Surrogate-model predictions

Compound	Theory	Remark	Work of separation [J/m²]
PtAl(100)/Ta4N5(001)	surrogate r2SCAN+rVV10	-	2.1
Nd(0001)/hexagonal GaN(10-10)	surrogate r2SCAN+rVV10	this method failed a lab check: work of separation	2.6
LuVO4(110)/PtS(110)	surrogate r2SCAN+rVV10	-	0.6
Pt2Ge3(100)/Pb3O4(110)	surrogate r2SCAN+rVV10	this method failed a lab check: work of separation	1.4
AgInSe2(101)/cubic GaN(110)	surrogate r2SCAN+rVV10	-	0.9
FeAl6(111)/LiGa(100)	surrogate r2SCAN+rVV10	-	1.6
Fddd TiGe2(010) on I41/amd Mo2N(001)	surrogate r2SCAN+rVV10	-	3.1
P4/nmm LiOH(001) on R-3 BiI3(01-12)	surrogate r2SCAN+rVV10	-	0.2
AgLaOS(001)/PbBi2S4(001)	surrogate r2SCAN+rVV10	-	1
Pm-3m TmAu(110) on P63/mmc YSF(0001)	surrogate r2SCAN+rVV10	this method failed a lab check: work of separation	1.3
Nb(110)/Ca3WO6(001)	surrogate r2SCAN+rVV10	this method failed a lab check: work of separation	2
Cu3Sn(100)/ZrPtGe(101)	surrogate r2SCAN+rVV10	-	2.6